Machine-learning estimates, not calculations

h-BN (P63/mmc), La on B's site next to N on B's site | ML-HSE | binding energy Eb ((La_B-N_B)¹⁺ formed from La_B⁰ + N_B¹⁺, positive means attraction): 1.67 eV